Estimated by a model fitted to DFT

alpha-Al2O3 (R-3c), pair made of substitutional Nb on the Al site and a H interstitial defect (Nb(Al)–H(i))
functional: estimated HSE
binding energy of the complex for E_F = E_v + E_g/2 (isolated defects minus complex): 0.14 eV

monoclinic O2Zr, pair made of substitutional Y on the Zr site and a Zr self-interstitial (Y(Zr)–Zr(i))
functional: ML-HSE
binding energy of the complex for Y(Zr) (q = -1) + Zr(i) (q = -1) -> (Y(Zr)–Zr(i)) (q = -2) (isolated defects minus complex): 0.08 eV